# Neural-network predictions for materials that may not exist (not simulated directly)

We ran ML-r²SCAN on non-crystalline Si0.92Al0.08OxNy (N/(N+O) = 0.1) (remark: a learned potential made the glass) and found that its DC dielectric constant is 4.38.
When the Li_Ca defect in CaIn2O4 (Fd-3m) is calculated with ML-HSE (remark: further charges may be stable), the transition level ε(+1/0) measured from the VBM is 0.37 eV.
We ran ML-r²SCAN on the Va_Zn^0 defect in Zn3Si (Pnma) (Zn-rich) and found that its formation energy is 0.01 eV.
We ran ML-r²SCAN+rVV10 with HSE06 band edges on a LaZn5(10-10)/Rb2Te(111) stack (remark: this method failed a lab check) and found that its Schottky barrier Φn is 0.44 eV.
We ran ML-r²SCAN on Sr3Pd2S(10-10) (P6_3/mmc) and found that its surface formation energy is 0.59 J m⁻².
When the Sb impurity in Ag at T = 750 K is calculated with ML-r²SCAN, the free energy change per solute atom on segregation from the bulk to grain boundaries is -0.15 eV.
When LiBeBO3 (Cc) is calculated with ML-r²SCAN, the electronic part of the relative permittivity at the r²SCAN level is 2.72.
When YRhAgIn (F-43m) is calculated with ML-r²SCAN, the estimated band gap is 0.00 eV.